Learned estimates of DFT results for known or invented materials (not calculations):

tetragonal Ca2Ni4SnAs3 (space group P-4m2, No. 115) was studied in ML-r2SCAN, where its elastic constant (C33) equals 161 GPa.